# Predictions of a model fitted to DFT (not calculations)

We ran ML-r²SCAN on tetragonal Ga₃ZnCu₄Ca₂ (space group P4̄m2, no. 115) and found that its plasma frequency is 5.7 eV.

We ran ML-r²SCAN on Ce5Th2Pa2CO12 (space group R-3m) and found that its plasma frequency is 1.5 eV.

We ran ML-r²SCAN on orthorhombic AuRhNiHf (space group Pmmm, no. 47) and found that its plasma frequency is 2.5 eV.

When Y6In2N (space group Fm-3m) is calculated with ML-r²SCAN, the plasma frequency is 2.4 eV.